Machine-learning estimates, not calculations

compound & functional & work of separation [J/m²] \\
\hline
cubic gadolinium antimonide (100) on cubic LaPb$_3$(100) & surrogate r²SCAN+rVV10 & 1.2 \\
P63/mmc SrCuAs(10-12) on R-3m RbPrSe2(0001) & surrogate r²SCAN+rVV10 & 0.4 \\
tetragonal AlInAs$_2$(100) [zincblende (110)] on orthorhombic Ba$_2$ZnAs$_2$(110) & surrogate r²SCAN+rVV10 & 0.8 \\
orthorhombic calcium stannate (001) on trigonal silicon nitride (10$\bar{1}$0) & surrogate r²SCAN+rVV10 & 3 \\